Estimated by a model fitted to DFT

## c-Si, Cd on Si's site next to Se on Si's site
surrogate HSE06 results
binding energy (positive if they attract) (Cd_Si(-1) + Se_Si(+1) → Cd_Si–Se_Si(0)): 2.31 eV

## beta-Si3N4 [P63/m], 1NN complex of one Cr atom in an interstitial position with Sn at a site normally held by Si
estimated HSE06 results
binding energy associated with Sn_Si(0) + Cr_i(+1) → Sn_Si–Cr_i(+1): 0.36 eV

## InGaZnO4 [P2/m], Sn_Zn-H_i complex, an ordered alloy
ML-HSE06 results
binding energy associated with Sn_Zn(+1) + H_i(+1) + e⁻ → Sn_Zn–H_i(+1): -0.11 eV

## ZrSiO4 [I4_1/amd], pair made of a Be atom occupying a Zr lattice site and a vanadium interstitial
ML-predicted HSE06 hybrid DFT results
binding energy of the complex (Be_{Zr}′′ + vanadium_{i}^{••} → (Be_{Zr}-vanadium_{i})^{×}, isolated defects minus complex): 3.22 eV

## 2H-MoS2 [P63/mmc], W in place of one Mo atom beside an Al_Mo substitution
ML-HSE06 results
energy gain upon Al_Mo(-2) + W_Mo(0) → Al_Mo–W_Mo(-2): -0.09 eV

## 4H-SiC [P63mc], Mg at a site normally held by Si in the first coordination shell of a single Cr interstitial
surrogate HSE06 results
fixed-charge binding energy (q = -1): 1.79 eV

## monoclinic HfO2, 1NN complex of the As-on-Hf substitution with the Y-on-Hf substitution
ML-estimated HSE06 results
binding energy (positive if they attract) (between neutral defects): 3.54 eV

## HfZrO4 [Pc], interstitial Zr and an interstitial Mn atom on neighbouring sites, an ordered alloy
ML-HSE06 results
equilibrium binding energy at the host's own trapped hole's level: -2.98 eV

## C [Fd-3m], complex of one Be atom in an interstitial position and a single Cr interstitial at nearest-neighbour separation
ML-HSE06 results
neutral binding energy: 2.34 eV

## rutile (TiO2), Hf atom occupying a Ti site next to La at a Ti site
estimated HSE06 results
binding energy evaluated at the host's own trapped hole's level: -0.02 eV

## ZnTe [F-43m], Lu_Zn-Ti_Zn complex
estimated HSE06 results
binding energy (positive if they attract) (Lu_Zn(+1) + Ti_Zn(0) → Lu_Zn–Ti_Zn(+1)): 0.2 eV

## wurtzite AlN, one Zr atom in place of a host Al atom next to Sb at a site normally held by Al
ML-predicted HSE06 results
reaction energy gain for Sb_Al(-1) + Zr_Al(-1) → Sb_Al–Zr_Al(-2): 1.37 eV

## rhombohedral LaAlO3, first-neighbour pair formed by As substituting for Al and the K interstitial
ML-predicted HSE06 results
binding energy (positive if they attract) (Fermi level at mid-gap): -0.16 eV

## cuprite Cu2O, nearest-neighbor pair of interstitial O and Ca replacing a Cu atom
surrogate HSE06 results
fixed-charge binding energy (q = -1): 1.97 eV

## zinc-blende SiGe, Ag on Si's site next to Ge on Si's site, an ordered alloy
estimated HSE06 results
stabilization energy of the pair in Ag_Si(-2) + Ge_Si(0) → Ag_Si–Ge_Si(-2): 0.05 eV

## diamond-cubic Ge [Fd-3m], single F atom replacing Ge directly beside the Cr_i defect
surrogate HSE06 results
reaction energy gain for F_Ge(-1) + Cr_i(0) → F_Ge–Cr_i(-1): 1.91 eV

## θ-Al2O3, Cu on Al's site next to Se on O's site
surrogate HSE06 results
binding energy of the complex formed via Cu_Al(-1) + Se_O(0) → Cu_Al–Se_O(-1): 1.01 eV

## rutile SnO2 [P42/mnm], Zn on Sn's site next to Zr on Sn's site
ML-HSE06 results
energy gain upon Zn_Sn(+1) + Zr_Sn(+1) → Zn_Sn–Zr_Sn(+2): 0.32 eV

## monoclinic ZrO2 [P21/c], nearest-neighbour pair of the Ca_Zr substitutional defect and the Ni_i defect
ML-HSE06 results
binding energy of the neutral pair: 4.24 eV

## wurtzite GaN, Mg on Ga's site next to Ti on Ga's site
estimated HSE06 results
reaction energy gain for Mg_Ga(-1) + Ti_Ga(+1) → Mg_Ga–Ti_Ga(0): 0.6 eV

## wurtzite BeO, Na on Be's site next to a vacancy of O
estimated HSE06 results
binding energy of the pair in charge state -3: 0.47 eV

## zinc-blende GaSb, nearest-neighbour pair of Re occupying one Ga site and Y on the Ga sublattice
ML-HSE06 results
complex binding energy with E_F at mid-gap: 0.13 eV

## ZB GaAs, La in place of one Ga atom next to an extra, interstitial Be atom
ML-predicted HSE06 results
binding energy of the +2 complex: 0.29 eV

## α-quartz SiO2, complex of an aluminum atom occupying a silicon site and interstitial lithium
surrogate HSE06 results
Fermi-level-dependent binding energy at the conduction band's bottom: -0.27 eV

## bixbyite Sc2O3, nearest-neighbour configuration of the Nb-on-Sc substitution and substitutional Br on the O site
surrogate HSE06 results
binding energy (positive if they attract) (Br_O(0) + Nb_Sc(0) → Br_O–Nb_Sc(0)): 0.85 eV

## bixbyite In2O3 [Ia-3], substitutional Mg on the In site directly beside one Be atom in place of a host In atom
ML-HSE06 results
neutral complex dissociation energy: 0.93 eV

## cubic BAs, niobium in place of one boron atom next to a missing boron atom
ML-predicted HSE06 results
complex binding energy for total charge -1: 2.15 eV

## wurtzite ZnO [P63mc], P_O substitutional defect next to substitutional S on the O site
ML-predicted HSE06 results
fixed-charge binding energy (q = 0): 0.3 eV

## β-Ga2O3, As_O substitutional defect immediately neighbouring Se at a site normally held by O
ML-predicted HSE06 results
binding energy of the 0 complex: 0.46 eV

## bulk hexagonal BN, complex of tin in place of one boron atom and a carbon atom at an interstitial site
estimated HSE06 results
binding energy of the pair in charge state +1: 1.01 eV

## zinc-blende InP [F-43m], O-on-P substitution paired with the Al-on-In substitution at nearest-neighbour distance
surrogate HSE06 results
binding energy evaluated at the conduction band's bottom: 0.25 eV

## rock-salt MgO, complex of Sb occupying one Mg site and Ga occupying one Mg site at nearest-neighbour separation
ML-estimated HSE06 results
binding energy (Fermi level at mid-gap): -0.22 eV